{"compound": "two-layer ZnIn2Se4 (bulk space group 160)", "method": "ML-r²SCAN+rVV10", "remark": "this method failed a lab check", "work of separation [J/m²]": 0.34}
{"compound": "double-layer Mg2Tl2Se5", "method": "ML-r²SCAN+rVV10", "remark": "this method failed a lab check", "work of separation [J/m²]": 0.28}